At the ML-r2SCAN+rVV10 with HSE06 band edges level, the Th(100)/AlGa3N4(010) [wurtzite (11-20)] interface (remark: this method failed a lab check) shows an E_c − E_F at the interface of 1.38 eV.

According to ML-r²SCAN, KLi2PS4 in I-42m, #121 has a m_h* of 1.53 mₑ.

According to ML-RPBE, the (101) face of UTaN2 in Pnma, #62 has an energy of adsorption of CO (GGA-RPBE) of -1.78 eV.

At the ML-r2SCAN+rVV10 level, melt-quenched amorphous Sr0.76Si0.24Ox (remark: a learned potential made the glass) shows a material density of 4.19 g/cm³.

At the ML model of the study of adsorption in HSE06+D4 (starting from r2SCAN's structures) level, the (13-1) surface of Hf3CoSi3 in C2/m shows an energy change on hydrogen adsorption using the HSE06 hybrid functional with Grimme's D4 dispersion of -1.20 eV.

According to ML-HSE, the (100) face of ordered In0.25Al0.75P in P-43m, #215 (from the bulk band edges) has a VBM depth below vacuum of 5.81 eV.

According to ML-r2SCAN with HSE06 band edges, VNi2 on BeTe(001) (remark: this method failed a lab check) has an E_c − E_F at the interface of 2.15 eV.

According to ML-r²SCAN, the (22-1) face of Sc7SbRu3 in C2/c, #15 has a work function φ of 3.41 eV.

At the ML-r2SCAN+rVV10 level, Pnnm NiSb2(010) on Pnnm AlTe(101) (remark: this method failed a lab check) shows a work per unit area to separate the interface into two free surfaces of 0.50 J/m².

According to ML-HSE, ordered Hg0.25Zn0.75S in Amm2, #38 has an optical dielectric constant of 5.65.

According to ML-r²SCAN, Pd12ZnAl3 in P4/mmm, #123 has an estimated band gap of 0.00 eV.

According to ML-r²SCAN, amorphous Si52Al22Te13B13 oxynitride with 41% N (remark: a learned potential made the glass) has a static relative permittivity of 7.44.